Machine-learning estimates, not calculations

## zinc-blende GaAs, diffusion of As-site O via As vacancies, doubly positive
ML-predicted HSE results
migration barrier: 2.61 eV

## 4H-SiC, Si_{C}–Zn_{Si} complex
estimated HSE results
remark: shallow levels aren't counted
trap level E_t − E_v (+/0): 0.7 eV

## wurtzite GaN, Cd_{Ga}–P_{Ga} complex
ML-HSE results
binding energy of the complex (positive if bound) for (Cd_{Ga}–P_{Ga})^{+} formed from Cd_{Ga}^{-} + P_{Ga}^{2+}: 1.18 eV

## monoclinic HfO2, Cu_{i}–N_{i} complex
surrogate HSE results
binding energy of the complex (positive if bound) for (Cu_{i}–N_{i})^{0} formed from Cu_{i}^{+} + N_{i}^{-}: 0.86 eV

## alpha-quartz SiO2, Mg_{Si}–Cu_{i} complex
estimated HSE results
binding energy of the complex (positive if bound) for neutral pair from neutral constituents: 7.02 eV

## h-BN [P63/mmc], La on B's site next to interstitial Ni
ML-HSE results
remark: shallow levels aren't counted
trap level E_t − E_v (2+/+): 0.79 eV

## rutile SnO2 [P42/mnm], Sb on Sn's site next to interstitial O
surrogate HSE results
binding energy of the complex (positive if bound) for (Sb_{Sn}–O_{i})^{3+} formed from Sb_{Sn}^{+} + O_{i}^{2+}: -0.97 eV

## rutile GeO2, Mo_{Ge}–Sb_{Ge} complex
ML-estimated HSE results
binding energy of the complex (positive if bound) for (Mo_{Ge}–Sb_{Ge})^{3+} formed from Mo_{Ge}^{2+} + Sb_{Ge}^{+}: -0.66 eV

## ceria (CeO2) [Fm-3m], Ga_{O}–Ta_{Ce} complex
ML-estimated HSE results
remark: shallow levels aren't counted
trap level E_t − E_v (2+/+): 2.25 eV

## Si-I, C_{Si}–Mn_{i} complex
ML-estimated HSE results
binding energy of the complex (positive if bound) for Fermi level at the conduction band minimum: 0.19 eV

## rutile TiO2 [P42/mnm], Cu_{Ti}–H_{i} complex
ML-predicted HSE results
remark: shallow levels aren't counted
trap level E_t − E_v (0/-): 1.18 eV

## alpha-Al2O3 [R-3c], Fe_{Al}–Lu_{Al} complex
ML-HSE results
remark: shallow levels aren't counted
trap level E_t − E_v (-/2-): 7.31 eV

## wurtzite ZnO [P63mc], Mg on Zn's site next to Y on Zn's site
ML-predicted HSE results
binding energy of the complex (positive if bound) for (Mg_{Zn}–Y_{Zn})^{+} formed from Mg_{Zn}^{0} + Y_{Zn}^{+}: 0.01 eV

## tetragonal SrTiO3 [I4/mcm], Cl_{O}–Sc_{Ti} complex
ML-HSE results
binding energy of the complex (positive if bound) for Fermi level at the conduction band minimum: -0.09 eV

## monoclinic ZrO2 [P21/c], F on O's site next to interstitial O
ML-predicted HSE results
remark: shallow levels aren't counted
trap level E_t − E_v (+/-): 1.95 eV

## HfZrO4 [Pc], Ga on Zr's site next to La on Zr's site, an ordered alloy
ML-HSE results
binding energy of the complex (positive if bound) for (Ga_{Zr}–La_{Zr})^{0} formed from Ga_{Zr}^{0} + La_{Zr}^{0}: 1.09 eV